Surrogate-model predictions

Calculations on a substitutional Sc impurity at the C site adjacent to the H interstitial (Sc_C–Hᵢ) in 4H-CSi with ML-predicted HSE06 (remark: shallow levels aren't counted) yield a transition level above valence band (+2/+1) of 0.7 eV.
Calculations on a substitutional Se impurity at the O site adjacent to a substitutional Zr impurity at the Hf site (Se_O–Zr_Hf) in monoclinic HfO₂ with surrogate HSE06 (remark: shallow levels aren't counted) yield a transition level above valence band (+4/+2) of 1.15 eV.